Source of all values: a machine-learned model estimating the named method's output, not calculations or measurements. Some random noise has been added.

With ML-hybrid DFT (HSE06), the Eb (positive = bound) for neutral defects for a pair made of silicon incorporated on the oxygen sublattice and zinc incorporated on the scandium sublattice in cubic scandium oxide (Ia-3) is 1.7 eV.
Here the binding energy (positive if they attract) (between neutral defects) for the complex formed by As at the Ti position and Cr at the Ti position (AsTi–CrTi) in rutile TiO2 is given by ML-hybrid DFT (HSE06) as 2.5 eV.
[ML-DFT (r2SCAN)] The interface segregation energy (referenced to the dopant inside the semiconductor, negative if the best interface site attracts it) for substitutional C on the Ge site at the Ge(001) face beneath a layer of a-La0.6Al0.4O1.5 (remark: an idealized interface; a learned potential made the glass) is -1.8 eV.
The table lists the ML-DFT (r2SCAN) solute segregation energy (energy with the dopant at its preferred interface site less that with it in the semiconductor) for C at a site normally held by Ge at the interface between Zr2Si and Ge(111) (remark: an idealized interface) as -1.58 eV.
The relaxed work of separation (cost per unit area of detaching the film, with the impurity on the more favourable face) obtained with ML-DFT (r2SCAN) for Nb(110) on MoO2(010) with an amount of P equivalent to 1/3 ML trapped beneath the film (remark: not checked against measurements) is 2.08 J m-2.
Within ML-hybrid DFT (HSE06), the binding energy (neutral defects, positive means attraction) for Cr on Si's site next to Li on Ge's site in zinc-blende SiGe (F-43m, an ordered alloy) comes to about 1.6 eV.
The value we adopt for the ML-DFT (r2SCAN) relaxed separation work (lower of the values for leaving the impurity on the film or on the substrate) of the CuAu(101)/Ta2C(01-11) interface with a sheet density of 1.9e14 H atoms per cm² (remark: not checked against measurements) is 2.1 J m-2.
Note that the ML-hybrid DFT (HSE06) trap binding energy (last interstitial only, all species neutral, positive if trapped) for diamond cubic elemental silicon containing the Co_i defect attached to the vacancy-dopant cluster In3V is about 1.7 eV.
ML-hybrid DFT (HSE06) capture energy (drop in energy on adding one neutral interstitial to the neutral cluster) for the H_i defect trapped by a cluster of one B substituted next to a vacancy in Si: 2.73 eV.
We consider a pair made of a substitutional Ba impurity at the Si site and the Ta interstitial in zinc-blende Si0.5Ge0.5 (F-43m, alloy in an ordered configuration), for which the ML-hybrid DFT (HSE06) binding energy Eb for neutral pair from neutral constituents (positive if bound) is 2.3 eV.
The value we adopt for the ML-hybrid DFT (HSE06) sequential binding energy (energy with which the preformed neutral cluster holds one further neutral interstitial) of the vacancy-centred Mg4V cluster in elemental silicon with Ti at an interstitial site attached is 2.4 eV.
ML-r2SCAN+rVV10 predicts the work of separation for the Ce(111)/ZrC(001) interface after the addition of 1.08 ML of Si (remark: this method has passed no lab check, and failed one on pairs that react) to be 2.3 J m-2.
ML-hybrid DFT (HSE06) predicts the interstitial binding energy (relative to the existing neutral cluster and a distant neutral interstitial, positive if bound) for one H atom in an interstitial position trapped by a dopant-vacancy complex of composition S2V in diamond-cubic Ge (Fd-3m) to be about 1.8 eV.
Density functional theory with ML-hybrid DFT (HSE06) puts the neutral binding energy (referenced to the two isolated neutral defects, positive if pairing is favoured) for the Ca_Mo substitutional defect with Bi substituting for S as its nearest neighbour in monolayer MoS2 at 1.0 eV.
If you need the segregation energy (minimum dopant energy over interface sites minus its energy within the semiconductor) for the Cl interstitial at the interface between NbO and Ge(111) (remark: an idealized interface), ML-DFT (r2SCAN) gives -3.6 eV.
If you need the segregation energy (negative when the best interface site is more stable than a site inside the semiconductor) for an extra B atom between lattice sites where ReSi meets Si(111) (remark: an idealized interface), ML-DFT (r2SCAN) gives -3.13 eV.
Going by ML-DFT (r2SCAN), the interface segregation energy (lowest-energy interface site minus semiconductor bulk site) for one Nb atom in an interstitial position located at the Si(111)/Os boundary (remark: an idealized interface) should be -2.7 eV.
If you need the neutral-interstitial binding energy for the defect in diamond-cubic germanium made by adding interstitial vanadium to a monovacancy with one Zn substituted in its first shell, ML-hybrid DFT (HSE06) gives 2.8 eV.
